ML-r²SCAN gives melt-quenched amorphous B2O3-Y2O3-HfO2-ZrO2 (29.6 mol% HfO2, 22.2 mol% ZrO2 and 18.5 mol% Y2O3, balance B2O3) (remark: a learned potential made the glass) a total dielectric constant (electronic + ionic) of 14.
ML-HSE predicts that H at the O position (H_O) in VTiTlO5 [P1] (remark: further charges may be stable) has a (+1/0) level relative to the valence band maximum of 2.3 eV.
ML-RPBE predicts that the (1 1 0) facet of CdCa2TeSe2 [Cmc21] has an adsorption energy of atomic hydrogen at the GGA-RPBE level of 1.5 eV.
ML-r²SCAN gives the (3 1 0) facet of ordered Hf0.5Ti0.5Mg0.75Zn3.25Nb [C2] an E_ad of F using r²SCAN of -2.5 eV.
ML-r2SCAN+rVV10 with HSE06 band edges predicts that monolayer GaS on ZrTe2 (remark: this method failed a lab check) has a Φ_Bn of 1.4 eV.
ML-r²SCAN predicts that the (1 0 2) facet of IrVB [Pnma] has a surface energy σ of 2.9 J m-2.
ML-r²SCAN gives the (1 0 0) facet of NpBaK2F8 [I-4m2] a surface energy σ of 0.4 J m-2.
ML-HSE predicts that Sn3Ti2O10 [Cmmm] has a static dielectric constant κ of 41.
ML-r²SCAN predicts that the (100) surface of LaReN2 [P4/mmm] has a work function φ of 3.0 eV.
ML-HSE predicts that Zn2SrF6 [P-31m] has a predicted bandgap energy of 7.1 eV.
ML-r2SCAN, from the Fermi surface predicts that MnV5Te6 [Immm] has a mean intraband plasma frequency of 1.1 eV.
ML-r²SCAN predicts that CuBaF5 [Immm] has a static dielectric constant κ of 10.
ML-r2SCANh predicts that Nb7ZrMgAg7O24 [R3] has an electronic part of the relative permittivity (ε_el) of 5.5.
ML-r2SCAN on a learned potential's paths gives O diffusion via vacancies in V3SnO8 [Cm] (ion charge: -2, path: the easiest) a barrier height for migration of 0.6 eV.
ML-r2SCAN+rVV10 gives BaBi2SnS6 [P21/m] an average lattice thermal conductivity κ_L at 300 K without isotope scattering (Boltzmann transport equation, r2SCAN) of 1.3 W m⁻¹ K⁻¹.
ML-r2SCAN and r2SCAN+rVV10 predicts that Sn6Mn3Hf3Se13S2 [P-1] has an electronic part of the relative permittivity (ε_el) of 12.
ML-HSE gives Fe at the Mo position (Fe_Mo) in molybdenum(IV) selenide [R3m] (remark: further charges may be stable) a (0/−1) level relative to the valence band maximum of 0.5 eV.
ML-r²SCAN gives Sn9Mn2La [P6/mmm] a predicted bandgap energy of 0.0 eV.
ML-r2SCAN+rVV10 gives the VC(110) (rock salt structure)–Al3Sc(111) interface (remark: this method failed a lab check) an ideal work of separation (W_sep) of 4.0 J m-2.
ML-r²SCAN predicts that AlGa4Fe2 [P4/mbm] has a heat of formation of 0.0 eV per atom.
ML-r²SCAN predicts that C5H5N3OS [P21/c] (remark: without LO-TO splitting) has a highest Γ-point phonon frequency of 3274 cm⁻¹.
ML-r2SCAN, quasi-harmonic to first order gives Pd20Ca6P13 [P-6] a r2SCAN-calculated average linear thermal expansivity at T = 300 K of 14 10⁻⁶/K.
ML-HSE gives Pa2HCl2F7 [P-1] a predicted bandgap energy of 4.2 eV.
ML-r2SCAN with HSE06 band edges predicts that N at the O position (N_O) in beryllia [P63mc] (remark: further charges may be stable) has a (+1/0) level relative to the valence band maximum of 1.4 eV.